Surrogate-model predictions

P-3m1 Sc2C(0001) on Fddd Ag2SO4(001) | ML-predicted r2SCAN+rVV10 (remark: this method failed a lab check: work of separation) | work of interfacial separation: 2.97 J/m2
Co (111) [Fm-3m]/AlP (110) [F-43m] interface | ML-predicted r2SCAN+rVV10 (remark: this method failed a lab check: work of separation) | work of interfacial separation: 2.28 J/m2
Nb4AlC3 (0001) [P63/mmc]/AgCl (100) [Fm-3m] interface | ML-predicted r2SCAN+rVV10 (remark: this method failed a lab check: work of separation) | work of interfacial separation: 2.5 J/m2
BaAg2 (011) [Imma]/SrSi6N8 (110) [Imm2] interface | ML-predicted r2SCAN+rVV10 (remark: this method failed a lab check: work of separation) | work of interfacial separation: 1.8 J/m2